Rough figures, taken from calculations and perturbed at random.

Entry for sulfur substituted for nitrogen at the interface of AlN grown on GaN(0001) (incorporated dose: 2.85x10^14 at/cm2): approximate r2SCAN segregation energy (from the interior of AlN) = about -0.7 eV.
Checked the approximate r2SCAN segregation energy (from the interior of Ge) for substitutional S on Ge or Si sites at the Ge/Si₀.₂₅Ge₀.₇₅(001) interface (incorporated dose: 1.59x10^14 at/cm2) (remark: the alloy is an ordered stand-in) and got about -0.18 eV.
Result for Al_Ga or Al_In at the In₀.₅Ga₀.₅P/GaAs(001) interface (incorporated dose: 0.78x10^14 at/cm2), approximate r2SCAN level, segregation energy (from the interior of GaAs): about -0.15 eV.
Here the segregation energy (from the interior of In0.5Ga0.5As) for Be_Ga or Be_In at the In₀.₅Ga₀.₅As/InP(001) interface (incorporated dose: 0.72x10^14 at/cm2) is given by approximate r2SCAN as about 0.01 eV.
For substitutional C on Ge or Si sites at the Ge/Si₀.₂₅Ge₀.₇₅(001) interface (incorporated dose: 1.59x10^14 at/cm2) (remark: the alloy is an ordered stand-in), approximate HSE06 gives the segregation energy (from the interior of Ge) as -0.16 eV.
Q: What is the approximate HSE06 segregation energy (from the interior of Si) for C substituting for Ge or Si at the Si₀.₇₅Ge₀.₂₅/Si(110) heterointerface (incorporated dose: 1.19x10^14 at/cm2) (remark: the alloy is an ordered stand-in)? A: -0.1 eV.
Applied to Mg substituting for Ge or Si at the Si₀.₅Ge₀.₅/Si(111) heterointerface (incorporated dose: 1.95x10^14 at/cm2) (remark: the alloy is an ordered stand-in), approximate HSE06 gives the segregation energy (from the interior of Si0.5Ge0.5) as about 0.02 eV.
The approximate HSE06 value of the segregation energy (from the interior of Si) for Ga substituting for Ge or Si at the Si₀.₇₅Ge₀.₂₅/Si(001) heterointerface (incorporated dose: 1.69x10^14 at/cm2) (remark: the alloy is an ordered stand-in) is -0.2 eV.
Q: What is the approximate r2SCAN segregation energy (from the interior of Si0.5Ge0.5) for Mg in place of Ge or Si at the interface of Si0.5Ge0.5 on Ge(001) (1.55×10¹⁴ per cm²) (remark: the alloy is an ordered stand-in)? A: -0.45 eV.
The approximate r2SCAN value of the segregation energy (from the interior of GaAs) for Cu as an interstitial at the interface of In0.5Ga0.5P on GaAs(001) (1.56×10¹⁴ per cm²) is about -0.2 eV.
